# Properties predicted by machine learning (not calculations)

Crystal & Symmetry & Theory & Result \\
\hline
triclinic Ac6 Cl3 Hf2 N4 V3 & P1, #1 & ML-DFT (r2SCAN) & Fermi-surface rms average of v$_{F}$ 2.35 ×10⁵ m/s \\
Sr2ZnSb2 & Cmc21 & ML-r2SCAN+rVV10 & sound velocity v$_{T}$ (shear mode) 2.05 km s⁻¹ \\
cubic Bi3 Ca4 & I-43d, #220 & ML-r2SCAN+rVV10 & ε$_{1}$ at 633 nm 10.3 \\
La5Sb4S & I4/m & ML-r2SCAN+rVV10 & average speed of sound 2.69 km s⁻¹ \\
Na2Ga2GeS6 & Fdd2 & ML-DFT (r2SCAN) & compressional wave velocity 3.81 km s⁻¹ \\
monoclinic Ce1 Cl6 K1 Rb1 & Cm, #8 & ML-r2SCAN + spin-orbit coupling & α (VB spin splitting) 0.0808 eV Å \\
tetragonal Cu3 Nb2 Pd1 Rh9 Sn1 & P4/mmm, #123 & ML-DFT (r2SCAN) & log-log slope of magnetic moment versus volume 5.32 \\
Cs3Ti2MoBr4Cl9 & P-4m2 & ML-r2SCAN+rVV10 and HSE06 & ionic contribution to the dielectric constant 2.53 \\